Estimates, from a fitted model

# ML-estimated smallest direct gap [electron-volts]; ML-estimated shear modulus G [GPa]; ML-estimated atomic volume [Å³ per atom]; ML-estimated static dielectric constant
PCl is 3.3, 5.4, 26, 5.6
GaSi2 is 1.1, 44.2, 18.5, 19.1
CdYLiSe3 is 2.7, 20.1, 25, 12.8
K0.01S0.99O is 3.8, 6.6, 19.2, 4.77
NaHoP2Te6 is 1.4, 11.8, 31, 14.4
Cs2AgBiBr4.9I1.1 is 2.5, 8.6, 38, 12.6
GeS0.86Se0.14 is 1.5, 22.4, 21, 20.8
Ba0.15Sr0.85TiO3 is 3.7, 101, 12.1, 478
Cd0.1Hg0.9Te is 0.13, 14.3, 34, 20.3
K2Ta3.85Nb0.15O11 is 4.4, 64, 14.1, 39.2
Fe3CuSnS7 is 0.79, 32.9, 18.2, 15.8
TaSN is 1.9, 62, 15.8, 23.7
PrBWN4 is 2.9, 51, 13.4, 15.8
In4As2O11 is 3.8, 47.9, 12.7, 11.0
InAgSeS (#9) is 1.4, 14.5, 26, 9.8
Rb6Si2Te3C8 is 3.1, 10.1, 28, 7.4